Estimates from a network trained on simulations for materials that may not exist (not calculations):

Q: What does an ML model of the study of adsorption in HSE06 (starting from r²SCAN's structures) give for the (110) face of gold [Im-3m]?
A: The NH3 adsorption energy (HSE06) is -0.47 eV.

Q: What does ML-r2SCAN meta-GGA give for the (110) face of intermetallic Sr5Rh2 [C2/c]?
A: The r2SCAN E_ad(CO) is -2.02 eV.

Task: estimate the ML-RPBE result for the (0001) face of nickel selenide Ni2Se3 [R-3m].
Answer: RPBE adsorption energy of H 0.50 eV

Q: What does an ML model of the study of adsorption in HSE06 (starting from r²SCAN's structures) give for the (101) surface of Mg5Sn3Si2P10 [I-4]?
A: The HSE06 ΔE_ads(H) is -0.45 eV.

Task: estimate the ML model of the study of adsorption in HSE06 (starting from r²SCAN's structures) result for the (10-2) face of chromium molybdenum antimonide Cr3MoSb8 [C2/m].
Answer: CO adsorption energy (HSE06) -1.13 eV

Q: What does ML-BEEF-vdW, on RPBE's structures give for the (100) face of intermetallic La2Y3Pt4 [P21/c]?
A: The adsorption energy ΔE_ads of CO calculated with the BEEF-vdW functional is -1.35 eV.

Task: estimate the ML model of the study of adsorption in HSE06+D4 (starting from r²SCAN's structures) result for the (21-31) face of intermetallic Zr6Mo [R-3].
Answer: energy of adsorption of nitrogen from D4-corrected HSE06 -3.42 eV

Q: What does ML-RPBE give for the (111) face of intermetallic YPt3 [Pn-3m]?
A: The RPBE adsorption energy of N is 0.31 eV.

Task: estimate the ML-RPBE result for the (110) surface of PtAu2Al6 [Immm].
Answer: RPBE adsorption energy of O -1.24 eV

Q: What does ML-r2SCAN meta-GGA give for the (0001) face of iridium selenide IrSe [R-3m]?
A: The E_ads(H) from r2SCAN is 0.34 eV.

Task: estimate the ML model of the study of adsorption in HSE06+D4 (starting from r²SCAN's structures) result for the (116) face of niobium selenide Nb2Se [I4/mmm].
Answer: energy of adsorption of hydrogen from D4-corrected HSE06 -0.74 eV

Task: estimate the ML-RPBE result for the (001) surface of Mn2CoZn4 [C2/m].
Answer: E_ads of OH (RPBE) -0.24 eV

Q: What does ML-r2SCAN meta-GGA give for the (0001) face of calcium lanthanum selenide CaLaSe2 [R-3m]?
A: The E_ads(H) from r2SCAN is -0.70 eV.

Task: estimate the ML-r2SCAN meta-GGA result for the (112) face of manganese iridium nitride Mn5Ir2N [I4/mcm].
Answer: E_ads(N) from r2SCAN -0.98 eV

Q: What does ML-RPBE give for the (021) face of chromium niobium selenide CrNb5Se8 [Pm]?
A: The RPBE adsorption energy of O is -1.18 eV.

Task: estimate the ML model of the study of adsorption in HSE06+D4 (starting from r²SCAN's structures) result for the (130) surface of Mo3ZnB3 [Cmcm].
Answer: energy of adsorption of oxygen from D4-corrected HSE06 -1.53 eV

Task: estimate the ML-RPBE result for the (130) face of intermetallic Ca3Cr3Al [Cmcm].
Answer: E_ads of CO (RPBE) -1.78 eV

Q: What does an ML model of the study of adsorption in HSE06+D4 (starting from r²SCAN's structures) give for the (0001) surface of Po8Mo2C4O5 [P-3m1]?
A: The H2O adsorption energy (HSE06+D4) is -0.36 eV.

Task: estimate the ML-r2SCAN meta-GGA result for the (0001) face of thulium titanium carbide TmTi30C31 [R-3].
Answer: E_ads(H) from r2SCAN -1.22 eV

Q: What does ML-RPBE give for the (101) face of intermetallic Y6MnAg3Ru [P21/m]?
A: The RPBE adsorption energy of Cl is -2.80 eV.

Q: What does an ML model of the study of adsorption in HSE06 (starting from r²SCAN+rVV10's structures) give for the (010) face of intermetallic La2NiCu2 [Cmcm]?
A: The HSE06 ΔE_ads(O) is -1.99 eV.

Task: estimate the ML-RPBE result for the (11-2) surface of Ac5Sb2O12 [C2/m].
Answer: RPBE adsorption energy of O 0.95 eV

Q: What does ML-r2SCAN meta-GGA give for the (011) surface of PtSi [Pnma]?
A: The E_ads(O) from r2SCAN is -0.56 eV.

Task: estimate the ML model of the study of adsorption in HSE06 (starting from r²SCAN's structures) result for the (0001) face of intermetallic Pt3Pd2 [R-3m].
Answer: HSE06 ΔE_ads(H) -0.59 eV

Task: estimate the ML model of the study of adsorption in HSE06 (starting from r²SCAN's structures) result for the (11-20) face of scandium neodymium zirconium oxide Sc3NdZr4O14 [R-3m].
Answer: OH adsorption energy (HSE06) 0.20 eV

Q: What does an ML model of the study of adsorption in HSE06+D4 (starting from r²SCAN's structures) give for the (211) face of magnesium hafnium oxide Mg6HfO8 [Fm-3m]?
A: The NH3 adsorption energy (HSE06+D4) is -1.75 eV.

Task: estimate the ML model of the study of adsorption in HSE06+D4 (starting from r²SCAN's structures) result for the (101) face of HfGe2O6 [P42/mnm].
Answer: H2O adsorption energy (HSE06+D4) -1.19 eV

Task: estimate the ML-r2SCAN meta-GGA result for the (010) face of intermetallic FeNi5 [Cmmm].
Answer: E_ads(O) from r2SCAN -0.14 eV

Task: estimate the ML-r2SCAN meta-GGA result for the (130) face of intermetallic Pd5Sn3 [Cmmm].
Answer: E_ads(S) from r2SCAN -0.86 eV

Task: estimate the ML-r2SCAN meta-GGA result for the (01-15) face of intermetallic Zn3Ga4Al [R-3m].
Answer: r2SCAN E_ad(COOH) -0.66 eV

Task: estimate the ML-RPBE result for the (0001) face of lithium tungsten oxide Li4W3O8 [R3m].
Answer: E_ads of COOH (RPBE) -0.27 eV

Task: estimate the ML model of the study of adsorption in HSE06+D4 (starting from r²SCAN's structures) result for the (01-18) face of intermetallic Tm2NbAl3 [R-3m].
Answer: CH3 adsorption energy (HSE06+D4) -0.22 eV